Estimates, from a fitted model

Columns: ML-estimated band gap [eV]; ML-estimated Debye temperature [K]; ML-estimated formation enthalpy [eV per atom]
CdCuAs3S6 = 1.5 231 -0.29
LaTm2O5H = 5.1 378 -3.4
N0.01C0.99 = 4.6 1974 -0.02
V3.98P0.02Ag2O11 = 2.1 356 -2.0
Bi7O10 = 2.7 230 -1.2
Cs2Te0.7Se0.3Br6 = 2.2 122 -1.2
Ca0.5Sr0.5CuSeF = 2.8 293 -2.2
Bi3CsO5 = 2.7 180 -1.4
TiS0.6O1.4 = 1.5 517 -2.7
PbAgGaO3 = 2.6 220 -1.3
Ba2ZnSeO6 = 3.5 374 -2.2
Ga1.96In0.04PSb (I-42d, no. 122) = 1.4 334 -0.34
Al3LiO5 = 7.8 794 -3.3
KN0.94Li0.06O3 = 4.3 255 -1.1
Gd2S2C0.4Si0.6N2 = 3.2 304 -1.7
Ga1.72P0.013As0.247S3 = 2.8 291 -0.8
SrLiCl3 = 7.9 277 -2.6
KB3Pb4O9 = 3.4 233 -1.9
Sb1.9In0.1Te3 = 0.33 164 -0.14
Y0.9Er0.1AlO3 = 7.3 686 -3.8
H2C3NF = 3.8 269 -0.20
SrSb2Te4 = 0.46 172 -0.59
MnZnSiO4 = 4.5 493 -2.5
AgGeP2S6 = 2.3 224 -0.32
Nd4Ge3Se12 = 1.5 225 -1.3
Ga3S4 = 2.9 300 -1.0
CuInSe1.8S0.2 = 1.0 226 -0.52
CdNb4Ge3O15 = 3.3 441 -2.4
FeAsSe0.5O0.5 = 0.40 480 -0.61
DyNa5S4 = 3.2 323 -1.6
CuCl2O6 = 3.3 244 -0.22
Be2KBO3Br2 = 7.1 320 -2.5